Output of a DFT surrogate for materials that may not exist:

ML-r²SCAN+rVV10 predicts that 1L-PdS2 supported on Co(0001) has a work per unit area to rigidly separate the interface of 2.2 J m⁻².

ML-r²SCAN+rVV10 predicts that 1L-PtTe2 supported on PdTe2 has a work per unit area to rigidly separate the interface of 0.4 J m⁻².

ML-r²SCAN+rVV10 predicts that monolayer ZrS3 on CoSi2(111) has a work per unit area to rigidly separate the interface of 0.3 J m⁻².

ML-r²SCAN+rVV10 gives 1L-WS2 supported on As(0001) a work per unit area to rigidly separate the interface of 0.3 J m⁻².

ML-r²SCAN+rVV10 predicts that 1L-HfSe2 supported on In(001) has a work per unit area to rigidly separate the interface of 0.4 J m⁻².

ML-r²SCAN+rVV10 gives 1L-SnS2 supported on NbC(100) a work per unit area to rigidly separate the interface of 1.1 J m⁻².

ML-r²SCAN+rVV10 predicts that 1L-α-In2Se3 (octahedral In down) supported on Au(111) has a work per unit area to rigidly separate the interface of 0.7 J m⁻².

ML-r²SCAN+rVV10 predicts that monolayer HfSe2 on Zn(10-10) has a work per unit area to rigidly separate the interface of 0.4 J m⁻².

ML-r²SCAN+rVV10 gives 1L-WSe2 supported on Ag(111) a work per unit area to rigidly separate the interface of 0.6 J m⁻².

ML-r²SCAN+rVV10 predicts that 1L-ZrS3 supported on Pb(110) has a work per unit area to rigidly separate the interface of 0.4 J m⁻².

ML-r²SCAN+rVV10 gives 1L-HfSe2 supported on Al(111) a work per unit area to rigidly separate the interface of 0.5 J m⁻².

ML-r²SCAN+rVV10 gives 1L-WSSe (S side down) supported on Al(111) a work per unit area to rigidly separate the interface of 0.4 J m⁻².

ML-r²SCAN+rVV10 predicts that 1L-GaTe supported on MoSi2(110) has a work per unit area to rigidly separate the interface of 0.8 J m⁻².

ML-r²SCAN+rVV10 gives 1L-HfSe2 supported on Cu(100) a work per unit area to rigidly separate the interface of 0.9 J m⁻².

ML-r²SCAN+rVV10 predicts that 1L-GeS supported on Rh(100) has a work per unit area to rigidly separate the interface of 3.8 J m⁻².

ML-r²SCAN+rVV10 gives 1L-WS2 supported on Td-MoTe2 a work per unit area to rigidly separate the interface of 0.3 J m⁻².

ML-r²SCAN+rVV10 gives 1L-MoS2 supported on VSe2 a work per unit area to rigidly separate the interface of 0.3 J m⁻².

ML-r²SCAN+rVV10 predicts that 1L-SnSe supported on Nb(100) has a work per unit area to rigidly separate the interface of 4.5 J m⁻².

ML-r²SCAN+rVV10 predicts that monolayer phosphorene on As(0001) has a work per unit area to rigidly separate the interface of 0.3 J m⁻².

ML-r²SCAN+rVV10 gives 1L-MoTe2 supported on ZrTe2 a work per unit area to rigidly separate the interface of 0.3 J m⁻².

ML-r²SCAN+rVV10 predicts that monolayer TiS3 on Ta(110) has a work per unit area to rigidly separate the interface of 6.4 J m⁻².

ML-r²SCAN+rVV10 gives monolayer SnS2 on Cu(110) a work per unit area to rigidly separate the interface of 4.4 J m⁻².

ML-r²SCAN+rVV10 gives monolayer WSe2 on TiS2 a work per unit area to rigidly separate the interface of 0.3 J m⁻².

ML-r²SCAN+rVV10 gives 1L-GaS supported on Ag(110) a work per unit area to rigidly separate the interface of 0.5 J m⁻².